Source of all values: a machine-learned model estimating the named method's output, not calculations or measurements. Some random noise has been added.

This section concerns the Au(111)/ζ-Fe2N-type W2C(111) interface after the addition of 8.2e14 Zr atoms per square centimetre (remark: not checked against measurements), whose work of adhesion (energy per area to part the interface into relaxed surfaces, leaving the impurity where the energy is lower) in estimated r2SCAN is 3.6 J/m2.
In this work, the defect-pair binding energy for the Zn interstitial with interstitial Ni as its nearest neighbour in WSe2 (P63/mmc) (remark: all defects neutral) at the estimated HSE06 level is 1.0 eV.
Next is the Pt interstitial at the interface of amorphous Lu0.8Ti0.2O1.6 on Si(001) (remark: an idealized interface; a learned potential made the glass), where estimated r2SCAN puts the interfacial segregation energy at 0.2 eV.
With estimated r2SCAN+rVV10, the impurity-modified work of separation for Pb(111) on Nb-ended aluminium diboride-type NbB2(0001) with Zr impurities at 1.1e15 cm⁻² where the two meet (remark: this method has passed no lab check, and failed one on pairs that react) is 2.6 J/m2.
Turning to the Rh(111)/MgF2(101) (rutile structure) junction incorporating P at 4.9 atoms per nm² (remark: not checked against measurements), the estimated r2SCAN relaxed work of adhesion amounts to 0.08 J/m2.
We consider a monovacancy with two Si substituted in its first shell in Ge with an extra O atom between lattice sites attached, for which the estimated HSE06 incremental binding energy (separate cluster and interstitial minus the combined complex, all neutral) is 3.10 eV.
Within estimated r2SCAN, the work of adhesion (energy per area to part the interface into relaxed surfaces, leaving the impurity where the energy is lower) for the Re(0001)-on-TiO2(101) (rutile structure) interface carrying 9.0e14 Al atoms per square centimetre (remark: not checked against measurements) comes to 1.8 J/m2.
For the neutral-state binding energy for Y occupying one Sn site immediately neighbouring a single B interstitial in litharge-type SnO, the estimated HSE06 value is -0.34 eV.
With estimated HSE06, the association energy (energy released on pairing, with all species neutral) for SnO containing a single In atom replacing Sn and the C-on-O substitution as nearest neighbours is about 0.2 eV.
